Compound  Symmetry  Theory  Result
Sc2NiMoIr2  P-6m2  ML-r²SCAN  energy by which FM order is favored over the best competing order 1 meV per magnetic atom
Fe(110) on BiOCl(001) (matlockite structure)  -  ML-r²SCAN+rVV10  metal–substrate distance 2.21 Å
AgGaTe2 (103)/InGaP2 (112) [zincblende (110)] heterostructure  -  ML-r²SCAN+rVV10 with HSE06 band edges  conduction-band offset (AgGaTe2 minus InGaP2) -0.38 eV
monoclinic HfVP (hafnium vanadium phosphide)  Cm  ML-r²SCAN  density 9.5 g cm⁻³